ML estimates for materials that may not exist (not simulated directly):

formula	space group	case	functional	remark	result
interface between V2Ga5 and diamond (110)	-	-	ML-DFT (r2SCAN)	-	γ_int 3.69 J/m²
Ga9Al3Sc2O21(100) slab	P2_1	from the bulk band edges	ML-hybrid DFT (HSE06)	-	ionization potential (IP) 8.14 eV
AsSe2	C2	Br_Se	ML-r²SCAN+rVV10 with HSE06 band edges	further charges may be stable	(0/+1) defect level above the top of the valence band 1.05 eV
C16H8N4Se	P4mm	-	ML-DFT (r2SCAN)	-	modulus of elasticity in shear 5.4 GPa
manganese aluminum(110) slab	Pm-3m	-	ML-DFT (r2SCAN)	-	DFT-r2SCAN adsorption energy of atomic nitrogen -0.77 eV
non-crystalline Nb24.3Zr5O70.7	-	-	ML-r²SCAN with HSE06's shift	a learned potential made the glass; this method failed a lab check	estimated Tauc bandgap E_g 4.19 eV
non-crystalline Al33.3B11.1O33.3N22.2	-	-	ML-r²SCAN+rVV10	a learned potential made the glass	ΔE_f -2.27 eV atom⁻¹
largely disordered BaW gate on a-Al2O3, interfacial oxygen 2 nm⁻²	-	-	ML-DFT (r2SCAN)	a learned potential made the glass	unrelaxed W_sep 2.52 J/m²